In place of calculations or measurements, all entries below give a machine-learned model's estimate of what the named method would yield. Some random noise has been added.

For reference, the surrogate r2SCAN+rVV10 impurity-modified work of separation for Co(0001) bonded to In2O3(11-20) (corundum structure) with 4.4 atoms/nm² of O in between (remark: this method failed a lab check: a work of adhesion's change between two substrates) is 1.6 J/m2.
For an interface holding C impurities at 1.1e15 cm⁻² between Al3Sc(111) and FeB-type TiSi(001) (remark: this method has passed no lab check, and failed one on pairs that react), the interfacial work of separation (both surfaces relaxed, impurity retained by the one that binds it more strongly) expected from surrogate r2SCAN+rVV10 is about 2.38 J/m2.
The table lists the surrogate HSE06 pair dissociation energy (energy needed to split the neutral pair into isolated neutral defects) for one Ni atom in an interstitial position and the C interstitial in adjacent positions in the AlAs (F-43m) lattice as 2.2 eV.
Method: surrogate r2SCAN; property: work of separation after relaxation; structure: Cu(111) on In2O3(0001) (corundum structure) with Cl at an areal density of 6.4 nm^-2 between them (remark: not checked against measurements); value: 0.1 J/m².
Within surrogate HSE06, the defect-defect binding energy for the C_i defect and a substitutional Bi atom on neighbouring sites in Ge (remark: all defects neutral) comes to about 0.6 eV.
Density functional theory with surrogate HSE06 puts the binding energy (neutral pair relative to its separate neutral parts, positive if bound) for a vacancy left by a missing O atom as a nearest neighbour of an extra Li atom between lattice sites in quartz-type GeO2 at 2.11 eV.
Within the surrogate HSE06 approximation, the pair stabilization energy (energy saved by combining two neutral defects into a neutral complex) for GaSb with one In atom in place of a host Ga atom sitting right next to an extra Ti atom between lattice sites takes the value 0.24 eV.
